Q: What does ML-r2SCAN with HSE06's shift give for amorphous Al52Zr19Ta18Nb11 oxide (remark: a learned potential made the glass; this method failed a lab check)?
A: The estimated Tauc gap is 4.58 eV.

Task: estimate the ML-r2SCAN+rVV10 result for the Sr₉Bi₂Te₆(100) surface (#12) (from the bulk band edges).
Answer: ionization energy 3.71 eV

Q: What does ML-GGA-PBEsol give for ScZr₂NiAg₂Al₃ (#38)?
A: The resistivity ρ at 300 K is 61 μΩ·cm.

Q: What does ML-r2SCAN+rVV10 give for I41/amd MoB(001) on Pnma TiB(101) (remark: this method failed a lab check)?
A: The interface separation energy is 5.22 J m-2.